Machine-learning estimates, not calculations

Formula  Method  Remark  Result
TaRu (110)/Be (10-10) junction  ML-r2SCAN+rVV10  -  ideal work of separation (W_sep) 4.5 J m⁻²
Fm-3m ErAs(100) on I-42d AgInTe2(001)  ML-r2SCAN+rVV10  this method failed a lab check: work of separation  ideal work of separation (W_sep) 0.7 J m⁻²
Na (110)–M′-fergusonite-type YTaO4 (−111) interface  ML-r2SCAN+rVV10  this method failed a lab check: a work of adhesion's change between two substrates  separation work 0.6 J m⁻²
Ta2C (10-10)/FeNi (100) junction  ML-r2SCAN+rVV10  -  ideal work of separation (W_sep) 4.9 J m⁻²